Machine-learning estimates, not calculations

{"formula": "P63/mmc Os(10-11) on P3221 SiO2(01-11)", "xc": "surrogate r2SCAN+rVV10", "remark": "this method failed a lab check: work of separation", "work of separation [J m-2]": 1.92}
{"formula": "LaOF(100) [P4/nmm] on a HgCdTe2(100) [P-4m2] [zincblende (110)] substrate", "xc": "surrogate r2SCAN+rVV10", "work of separation [J m-2]": 0.44}
{"formula": "P63/mmc Zr2InN(0001) on I4/mcm CuAl2(211)", "xc": "surrogate r2SCAN+rVV10", "work of separation [J m-2]": 3.67}
{"formula": "film of Pb(001) on fluorite-structured PbF2(110)", "xc": "surrogate r2SCAN+rVV10", "remark": "this method failed a lab check: a work of adhesion's change between two substrates", "work of separation [J m-2]": 0.33}
{"formula": "Pnma Co2Si(100) on I4/m Ti5Se4(110)", "xc": "surrogate r2SCAN+rVV10", "work of separation [J m-2]": 2.95}
{"formula": "Cr3Si(100) [Pm-3n] on a CaCl2(100) [Pnnm] substrate", "xc": "surrogate r2SCAN+rVV10", "remark": "this method failed a lab check: work of separation", "work of separation [J m-2]": 0.73}
{"formula": "Y3Ge5(001) [Fdd2] on an AlAs(100) [F-43m] substrate", "xc": "surrogate r2SCAN+rVV10", "remark": "this method failed a lab check: work of separation", "work of separation [J m-2]": 2.03}
{"formula": "TlSbTe2(01-12) [R-3m] on a Pr2O2Te(101) [I4/mmm] substrate", "xc": "surrogate r2SCAN+rVV10", "work of separation [J m-2]": 0.47}
{"formula": "ScSi(111) [Cmcm] on a PtCoO2(01-12) [R-3m] substrate", "xc": "surrogate r2SCAN+rVV10", "work of separation [J m-2]": 3.02}
{"formula": "Fm-3m HfN(100) on P4/nmm LaOF(100)", "xc": "surrogate r2SCAN+rVV10", "remark": "this method failed a lab check: work of separation", "work of separation [J m-2]": 1.22}
{"formula": "film of Ir(001) on molybdenum disilicide-structured MoSi2(001)", "xc": "surrogate r2SCAN+rVV10", "remark": "this method has passed no lab check, and failed one on pairs that react", "work of separation [J m-2]": 5.36}
{"formula": "Hf5Ge3(0001) [P63/mcm] on a Co2MnSi(111) [Fm-3m] substrate", "xc": "surrogate r2SCAN+rVV10", "work of separation [J m-2]": 4.26}
{"formula": "YSi(111) [Cmcm] on a Si3Ge(112) [P-4m2] [diamond structure (110)] substrate", "xc": "surrogate r2SCAN+rVV10", "remark": "this method failed a lab check: work of separation", "work of separation [J m-2]": 2.32}
{"formula": "Fm-3m Pt(100) on P4/nmm LiOH(001)", "xc": "surrogate r2SCAN+rVV10", "remark": "this method failed a lab check: work of separation", "work of separation [J m-2]": 0.45}
{"formula": "Pt2Si(100) [I4/mmm] on a Mo2B(001) [I4/mcm] substrate", "xc": "surrogate r2SCAN+rVV10", "work of separation [J m-2]": 4.43}
{"formula": "film of Co(0001) on scheelite-structured PbWO4(001)", "xc": "surrogate r2SCAN+rVV10", "remark": "this method failed a lab check: a work of adhesion's change between two substrates", "work of separation [J m-2]": 0.88}